These calculated values have been blurred a little, so none is exact.

Our approximate r²SCAN with HSE06 band edges estimate of the φBp for the Ti3Ir/3C-SiC (001) interface (remark: this method failed its lab check) is about 2.4 eV.
Method: approximate r²SCAN with hybrid band edges; property: valence band offset (hole barrier); structure: the 4H-SiC/a-Ge0.9Dy0.1O1.95 interface (remark: a learned potential made the glass; 4f levels left out); value: 3.00 eV.
For reference, the approximate r²SCAN with HSE06 band edges φBp for the Ga/BP (110) interface (remark: this method failed a lab check: a barrier's change between two contacts on one III–V crystal; this method failed a lab check: a barrier's change between two nitrides or other such compounds on Si or Ge) is about 0.8 eV.
The approximate r²SCAN+rVV10 with HSE06 band edges data give the φBp for an orthorhombic CrB4 (101) contact to tetragonal AlGaAs2 (001) [zincblende (100)] (remark: this method failed a lab check: a barrier's change between two metals on one substrate) as about 0.49 eV.
At the approximate r²SCAN with HSE06 band edges level, the φBp for the largely disordered PdY/a-HfSiO4 interface, with 7 interfacial O atoms per nm² (remark: a learned potential made the glass; doubtful) is 4.8 eV.
In this work, the φBp for the Rh/CdTe (110) interface (remark: this method failed a lab check: a barrier's change between two contacts on one III–V crystal; this method failed a lab check: a barrier's change between two nitrides or other such compounds on Si or Ge) at the approximate r²SCAN with HSE06 band edges level is 1.67 eV.
